# Surrogate-model predictions for known or invented materials (not simulated directly)

Q: What does ML-r2SCAN give for the (001) surface of Sr3CaSn8Ge4 (Pmm2)?
A: The work function Φ is 3.86 eV.